# Properties predicted by machine learning for known or invented materials

ML-DFT (r2SCAN) run on K2BaPuO6 (P21/c) finished: hole mass = 9.6 m_e
ML-r2SCAN+U run on Ba2Mg2MnW2O12 (R-3m) finished: hole mass = 3.5 m_e
ML-r2SCAN+rVV10 run on Na3CdSbSe4 (P21/c) finished: hole mass = 1.64 m_e
ML-r2SCAN+U run on Li2ZnS3 (Cmmm) finished: hole mass = 0.88 m_e
ML-r2SCAN+rVV10 run on C13H10CuCl2O6 (P-1) finished: hole mass = 10.6 m_e
ML-DFT (r2SCAN) run on AlB4P4N (R3m) finished: hole mass = 0.45 m_e
ML-DFT (r2SCAN) run on Cs3CaH5 (I4/mcm) finished: hole mass = 0.90 m_e
ML-DFT (r2SCAN) run on Na6Hf2O7 (P-1) finished: hole mass = 7.6 m_e
ML-r2SCAN+rVV10 run on Na3BrCl2 (Immm) finished: hole mass = 2.16 m_e
ML-r2SCAN+rVV10 run on Cs2MgSnO4 (I-4) finished: hole mass = 5.0 m_e
ML-r2SCAN+rVV10 run on Ba8TeSeS6 (I4) finished: hole mass = 0.90 m_e
ML-r2SCAN+rVV10 run on Ba2PdPH (P21/m) finished: hole mass = 0.59 m_e
ML-DFT (r2SCAN) run on CsRb2In3Hg3F18 (P-6m2) finished: hole mass = 13.4 m_e
ML-DFT (r2SCAN) run on Sr2Ca2LaH11 (Pnma) finished: hole mass = 1.23 m_e
ML-DFT (r2SCAN) run on Hf2Ge2BiPO12 (Cc) finished: hole mass = 3.04 m_e
ML-r2SCAN+rVV10 run on KMg2ScO4 (P2/m) finished: hole mass = 1.92 m_e
ML-DFT (r2SCAN) run on Zn2SiS4 (I-42d) finished: hole mass = 1.24 m_e
ML-DFT (r2SCAN) run on Na3LaTa2S6 (C2/m) finished: hole mass = 1.11 m_e
ML-r2SCAN+rVV10 run on HoMnPS (P21/c) finished: hole mass = 1.27 m_e
ML-DFT (r2SCAN) run on Zn2Sn4Ge2TeSeS6 (R3m) finished: hole mass = 0.42 m_e
ML-r2SCAN+U run on PbMn4O8 (P-1) finished: hole mass = 2.28 m_e
ML-r2SCAN+U run on Ga2MgVO6 (P21/m) finished: hole mass = 10.5 m_e
ML-DFT (r2SCAN) run on C5H4O3N2 (Cmc21) finished: hole mass = 6.1 m_e
ML-DFT (r2SCAN) run on Na2BSO4F3 (P-1) finished: hole mass = 22.3 m_e
ML-r2SCAN+rVV10 run on Na4Te5SO16 (P-1) finished: hole mass = 4.1 m_e
ML-DFT (r2SCAN) run on Y3GaTiS7 (P63) finished: hole mass = 1.24 m_e
ML-r2SCAN+rVV10 run on C20H18CdRb2O10 (P-1) finished: hole mass = 18.1 m_e
ML-DFT (r2SCAN) run on Ba2CdWO6 (I4/m) finished: hole mass = 1.71 m_e
ML-DFT (r2SCAN) run on BaMn3S4 (Pa-3) finished: hole mass = 2.89 m_e
ML-r2SCAN+rVV10 run on K5Sn2Ge2ICl12 (R3) finished: hole mass = 0.54 m_e
ML-DFT (r2SCAN) run on EuThSi2O7 (C2) finished: hole mass = 40 m_e
ML-r2SCAN+rVV10 run on C12H32Cl2CuP4O8 (P-1) finished: hole mass = 24.2 m_e